{"compound": "sodium zinc orthophosphate", "space_group": "R3, #146", "method": "ML-r²SCAN+U", "effective mass of a hole (m*h) [m0]": 10}
{"compound": "LaBiHfO6", "space_group": "P312", "method": "an ML model of a calculation of effective masses (r²SCAN on HSE06's structure, without spin-orbit coupling)", "average effective mass of holes [m0]": 5}